Estimates for ideal, clean interfaces

Compound	Method	Remark	Result
A15 Cr3Si(100)/NiAs-type RhTe(10-10) junction	ML-predicted r2SCAN+rVV10	-	work of separation (WoS) 2.61 J/m²
antifluorite K2S(110)/cubic CsBr(110) junction	ML-predicted r2SCAN+rVV10	-	work of separation (WoS) 0.29 J/m²
P63/mmc Ho(0001) on Fd-3m ScNi2(111)	ML-predicted r2SCAN+rVV10	-	work of separation (WoS) 3.51 J/m²
cubic PmPo(100)/4H SiC(11-20) junction	ML-predicted r2SCAN+rVV10	this method failed a lab check: work of separation	work of separation (WoS) 1.64 J/m²
La(111) on Si2N2O(010) (sinoite structure)	ML-predicted r2SCAN+rVV10	this method failed its lab check	interfacial cleavage energy 2.61 J/m²
Os(0001)/LaInO3(010)	ML-predicted r2SCAN+rVV10	this method failed a lab check: a work of adhesion's change between two substrates	interfacial cleavage energy 2.4 J/m²
hexagonal LiO(11-20)/orthorhombic MoO3(100) junction	ML-predicted r2SCAN+rVV10	-	work of separation (WoS) 0.67 J/m²
P-421c Pd4Se(100) on Pnma CoB(110)	ML-predicted r2SCAN+rVV10	-	work of separation (WoS) 4.04 J/m²
rhombohedral Ti5Al2C3(0001)/hexagonal Sc5Ge3(0001) junction	ML-predicted r2SCAN+rVV10	-	work of separation (WoS) 3.41 J/m²
face-centered cubic Al(111)/rhombohedral La4Ti3O12(01-12) junction	ML-predicted r2SCAN+rVV10	this method failed a lab check: work of separation	work of separation (WoS) 1.32 J/m²
hexagonal PtSb(10-10)/full-Heusler Co2MnGe(110) junction	ML-predicted r2SCAN+rVV10	-	work of separation (WoS) 2.47 J/m²
P63/mmc VP(10-10) on Fd-3m Ge(100)	ML-predicted r2SCAN+rVV10	this method failed a lab check: work of separation	work of separation (WoS) 1.76 J/m²